formula & space group & functional & result \\
\hline
orthorhombic TmGaO3 & - & ML-r²SCAN, of the electrons alone, at long wavelengths & refractive index n 2.04 \\
Ba2Y2Mg7Ag2GeRu & C2/m & ML-DFT-r2SCAN & mass per unit volume 4.32 g/cm³ \\